Machine-learning estimates, not calculations

compound; theory; remark; separation work [J/m^2]
Pm-3m TmMg(110) on C2/m CuAl(10-1); ML-r2SCAN+rVV10; -; 2.69
film of TiRu(100) (Pm-3m) on InSiTe3(0001) (P-31m); ML-r2SCAN+rVV10; this method failed a lab check: work of separation; 2.23